## Dy₂ZnO₄ [Pnma], Vac_Zn, growth conditions giving the lowest defect formation energy
ML-r²SCAN with HSE06 band edges results
remark: further charges may be stable
formation energy with Fermi level at valence band top (charge -1): 4.5 eV

## Cs6MnTe4Se6 [P63mc]
ML-r²SCAN+rVV10 results
vibrational free energy (600 K): -269 meV/atom

## Sr₆P₃S [P2₁/c]
ML-r²SCAN+rVV10 results
interband ε2 (0.5 eV): 3.5

## interface between RuAl (110) and Nb₂O₅ (110)
ML-r²SCAN+rVV10 results
remark: this method failed a lab check
work of adhesion (at most twice the metal's surface energy): 1.3 J/m²